Output of a DFT surrogate for known or invented materials

At the ML-r2SCAN level, In3Zn2TiY2La in Amm2, No. 38 shows a reflectance at 450 nm of 49.2 %. At the ML-r2SCAN level, Fe8Rh2Mo in Immm, No. 71 shows a reflectance at 450 nm of 57.4 %. At the ML-r2SCAN level, RuSnMgY3 in C2/m, No. 12 shows a reflectance at 450 nm of 49.1 %. According to ML-r2SCAN, CaLa2ZnSe in P4/mmm has a reflectance at 450 nm of 43.3 %. At the ML-r2SCAN level, ZnPd3Ti2Ge4 in P-4m2, No. 115 shows a reflectance at 450 nm of 52.2 %. According to ML-r2SCAN, AlReNi2 in P6_3/mmc, No. 194 has a reflectance at 450 nm of 56.1 %. According to ML-r2SCAN, In3Y2Ca2 in R-3m, No. 166 has a reflectance at 450 nm of 50.7 %. At the ML-r2SCAN level, La3O2Se2 in C2/m, No. 12 shows a reflectance at 450 nm of 17.6 %. At the ML-r2SCAN level, AuCr2 in Pm-3n, No. 223 shows a reflectance at 450 nm of 50.3 %. At the ML-r²SCAN+rVV10 level, As10Te3 in R-3m shows a reflectance at 450 nm of 69.7 %. At the ML-r2SCAN level, Au2Sr2Ge3 in Cmcm, No. 63 shows a reflectance at 450 nm of 48.1 %. According to ML-r2SCAN, Ga3Zn4La in P4/mmm, No. 123 has a reflectance at 450 nm of 59.2 %. According to ML-r2SCAN, ZnY14Ag in P4/mmm, No. 123 has a reflectance at 450 nm of 51.0 %. According to ML-r2SCAN, Hf4Zn4Si2Ge4Br5 in Immm has a reflectance at 450 nm of 40.4 %. At the ML-r2SCAN level, Sn12InAu4 in Im-3, No. 204 shows a reflectance at 450 nm of 72.3 %. According to ML-r2SCAN, TiSnRh4 in C2/m, No. 12 has a reflectance at 450 nm of 58.7 %.